| compound | functional | grain-boundary segregation free energy ΔG_seg [eV] |
|---|---|---|
| Al with Hg in solid solution (400 K) | ML-r2SCAN | -0.46 |
| Pb in Ag at 750 K | ML-r2SCAN | -0.28 |
| Tl in Ta at 400 K | ML-r2SCAN | -0.56 |
| Cl in Co at 450 K | ML-r2SCAN | -1.26 |
| Co with Mg in solid solution (900 K) | ML-r2SCAN | -0.50 |
| Pd in Ir at 900 K | ML-r2SCAN | -0.33 |
| Ge in Co at 600 K | ML-r2SCAN | -0.32 |
| Cu with Ba in solid solution (650 K) | ML-r2SCAN | -2.30 |
| Pd with V in solid solution (600 K) | ML-r2SCAN | -0.09 |
| Al with W in solid solution (800 K) | ML-r2SCAN | -0.35 |
| Ag with Li in solid solution (550 K) | ML-r2SCAN | -0.09 |
| Cu with I in solid solution (400 K) | ML-r2SCAN | -1.32 |
| Co with I in solid solution (800 K) | ML-r2SCAN | -1.25 |
| W with Ga in solid solution (700 K) | ML-r2SCAN | -0.99 |
| Be solute in hcp Co at 600 K | ML-r2SCAN | -0.28 |
| Hg in Ni at 600 K | ML-r2SCAN | -0.80 |
| Cu with I in solid solution (750 K) | ML-r2SCAN | -1.27 |
| Ta with Au in solid solution (900 K) | ML-r2SCAN | -0.52 |
| Li in Pd at 400 K | ML-r2SCAN | -0.04 |
| W with Li in solid solution (600 K) | ML-r2SCAN | -0.83 |
| Au with Na in solid solution (900 K) | ML-r2SCAN | -0.22 |
| Mo with Na in solid solution (600 K) | ML-r2SCAN | -1.15 |
| Cu with P in solid solution (900 K) | ML-r2SCAN | -0.83 |
| Mo with Zr in solid solution (750 K) | ML-r2SCAN | -0.60 |